# Properties predicted by machine learning for known or invented materials (not calculations)

When monoclinic cobalt silicide (Co4Si3) in P21 is calculated with ML-r²SCAN, the estimated band gap is 0.00 eV. We ran ML-r²SCAN on amorphous Al11Si8S81 (remark: a learned potential made the glass) and found that its static dielectric constant is 5.45. We ran ML-r2SCAN+rVV10 on the (101) surface of Co(OH)2 in P212121 and found that its ionization energy is 3.73 eV. We ran ML-r2SCAN with hybrid band edges on the amorphous Nb0.6P0.4O2.5/4H-SiC heterojunction (remark: a learned potential made the glass; this method failed a lab check) and found that its electron barrier is 0.63 eV. When Ti0.67Hf0.33O2 glass is calculated with ML-r²SCAN (remark: a learned potential made the glass), the static dielectric constant is 26.1. We ran ML-r²SCAN on crystalline WTiN2 on amorphous HfO2 (remark: a learned potential made the glass) and found that its unrelaxed work of separation is 2.36 J/m². We ran ML-r2SCAN+rVV10 on Bi2Te2S in bilayer form (remark: this method failed a lab check) and found that its work of separation is 0.289 J/m². We ran ML-r2SCAN+rVV10 on hafnium aluminum yttrium oxynitride glass (Al/(Hf+Al+Y) = 0.34, Y/(Hf+Al+Y) = 0.14, N/(N+O) = 0.09) (remark: a learned potential made the glass) and found that its formation energy is -3.40 eV/atom. We ran ML-r²SCAN on Al0.56Ta0.3Si0.14O1.87 glass (remark: a learned potential made the glass) and found that its formation energy is -3.03 eV/atom. When CaB2N2H10 in bilayer form is calculated with ML-r2SCAN+rVV10 (remark: this method failed a lab check), the work of separation is 0.277 J/m². We ran ML-r²SCAN on ScNi2Ga on Si(001), with segregated H and found that its interface energy is 0.05 J/m². When amorphous B56Ta37Ti7 oxide is calculated with ML-r2SCAN with HSE06's shift (remark: a learned potential made the glass; this method failed a lab check), the estimated Tauc gap is 4.77 eV.